# ML estimates for materials that may not exist (not first-principles results)

ML-r²SCAN gives Rh5NiSc6 (Cmmm, #65) a Debye temperature (Θ_D) of 356 K.